None of the values below was calculated or measured; each is a machine-learned estimate of what the named method would yield. Some random noise has been added.

Modelling ZrSiO4 containing substitutional C on the Si site and a single N atom replacing O as nearest neighbours (remark: all defects neutral) with ML-HSE06, one finds that the pair binding energy is about 1.3 eV.
ML-HSE06 neutral-pair binding energy (positive when the pair is more stable than its separate neutral parts) for Si2N2O (Cmc21) with the Cu interstitial sitting right next to one B atom in place of a host Si atom: about 5.1 eV.
The table lists the ML-HSE06 binding energy (drop in energy from two distant neutral defects to one neutral pair) for La at a site normally held by Ti adjacent to one C atom in an interstitial position in anatase TiO2 as about 1.96 eV.
Based on ML-HSE06, the binding energy (energy released when two neutral defects form a neutral pair) for the nearest-neighbour configuration of the Ru_Al substitutional defect and a vacancy on the O sublattice in LaAlO3 (R-3c) is estimated at about 1.3 eV.
For a system consisting of the Mn_i defect adjacent to interstitial Nb in GaAs, the ML-HSE06 neutral complex binding energy is 1.83 eV.
In ML-HSE06, the neutral binding energy (referenced to the two isolated neutral defects, positive if pairing is favoured) associated with Al substituting for Mo in the first coordination shell of one F atom in place of a host Se atom in monolayer MoSe2 is 1.93 eV.
The ML-HSE06 prediction for the pair dissociation energy (energy needed to split the neutral pair into isolated neutral defects) of the nearest-neighbour configuration of Pt at a site normally held by C and Ge occupying one C site in diamond is about -0.7 eV.
For a vacancy on the F sublattice adjacent to a single Ti atom replacing Ca in fluorite CaF2, we find the ML-HSE06 pair dissociation energy (energy needed to split the neutral pair into isolated neutral defects) to be about -0.3 eV.
Entry for InGaAs2 with an interstitial Ta atom sitting right next to C occupying one As site (remark: all defects neutral): ML-HSE06 pairwise binding energy = 2.16 eV.
With ML-HSE06, the binding energy for one P atom in place of a host In atom in the first coordination shell of the Mn_i defect in InGaAs2 (remark: all defects neutral) is 1.8 eV.
The ML-HSE06 functional places the pair stabilization energy (energy saved by combining two neutral defects into a neutral complex) for Al2O3 (C2/m) with Pd at a site normally held by Al sitting right next to the Ba_Al substitutional defect at 0.3 eV.
Applied to monolayer WS2 containing an adsorbed W atom and a vacancy on the S sublattice as nearest neighbours (remark: all defects neutral), ML-HSE06 gives the defect-defect binding energy as about 2.02 eV.
